crystal & method & result \\
\hline
Ga$_{0.75}$In$_{0.25}$As–GaP$_{0.25}$As$_{0.75}$ heterointerface, pseudomorphic on GaAs$_{0.125}$P$_{0.875}$(001) & ML-HSE06 + SOC & predicted band gap E$_{g}$ of GaAs$_{0.75}$P$_{0.25}$ 1.69 eV \\
Al0.75Ga0.25As0.875Sb0.125/GaAs on AlAs0.9375P0.0625(001) & ML-HSE06 + SOC & predicted band gap E$_{g}$ of GaAs 1.29 eV \\
Ga$_{0.875}$Al$_{0.125}$N–Ga$_{0.8125}$In$_{0.1875}$N heterointerface, pseudomorphic on AlN(0001) & ML-HSE06 + SOC & predicted band gap E$_{g}$ of In$_{0.1875}$Ga$_{0.8125}$N 2.32 eV \\
ZnTe/Al0.1875Ga0.8125As0.3125P0.6875 on GaAs(001) & ML-HSE06 + SOC & predicted band gap E$_{g}$ of Al$_{0.1875}$Ga$_{0.8125}$As$_{0.3125}$P$_{0.6875}$ 1.80 eV \\